Properties predicted by machine learning for known or invented materials (not first-principles results).

Crystal, Symmetry, Case, Functional, Remark, Result
Ga0.0625In0.9375As/ZnTe0.5625Se0.4375 grown on InP(001), -, -, ML-HSE06 with spin–orbit coupling, this method failed a lab check, valence band offset (first layer relative to the second layer) 0.42 eV
monolayer BiOI on As(0001), -, -, ML-r2SCAN+rVV10 with HSE06 band edges, this method failed a lab check, Schottky barrier height for electrons -0.18 eV
Ni2P/Ge(111) interface, -, -, ML-r2SCAN with HSE06 band edges, this method failed a lab check, Schottky barrier height for electrons 0.63 eV
Ca2AlInN6, I4/mmm, -, ML-r2SCAN+U, -, bulk modulus B_0 109 GPa
"film of RuAs2(101) (Pnnm) on NiF2(110) (P4_2/mnm), coincidence cell 2", -, -, ML-r2SCAN+rVV10, this method failed a lab check, W_sep 0.90 J/m²
GaGe6Cr, I-42m, -, ML-HSE06 hybrid DFT, -, estimated band gap 0.00 eV
non-crystalline Sb–Te (14 at.% Sb and 86 at.% Te), -, -, ML-r2SCAN+D3, a learned potential made the glass, formation energy per atom 0.07 eV atom⁻¹
Nd3Ag4Sn4, Immm, -, ML-r2SCAN meta-GGA, -, ρ(300 K) 29.3 uOhm cm
HfS2(0001) (P-3m1) on a SrBi2Ta2O9(100) (Cmc2_1) substrate, -, -, ML-r2SCAN+rVV10 with HSE06 band edges, -, valence band offset (film relative to the substrate) 1.57 eV
Ga0.375Al0.625Sb/Al0.625In0.375Sb grown on InP(001), -, -, ML-HSE06 with spin–orbit coupling, this method failed a lab check, conduction band offset (second layer relative to the first layer) -0.09 eV
Sc24Ga4Cl12O5, R-3m, -, ML-r2SCAN meta-GGA, -, shear modulus G 41.0 GPa
Li2Ti3Hg2B2N2, P4/nmm, (001) surface, ML-r2SCAN meta-GGA, -, work function Φ 4.09 eV
Ba3MgV3Ag3O13, Pc, -, ML-HSE06 hybrid DFT, -, estimated band gap 4.13 eV
MnCoZn2, Immm, -, "ML-r2SCAN, quasi-harmonic to first order", -, average linear CTE at room temperature (r2SCAN) 14.1 ppm/°C
CuPd(110) in contact with Sr-ended SrSnO3(010), -, -, ML-r2SCAN+rVV10, this method failed a lab check, W_sep 0.99 J/m²
Cs2NaBiI6, P2_1/c, -, ML-HSE06 hybrid DFT, -, estimated band gap 3.27 eV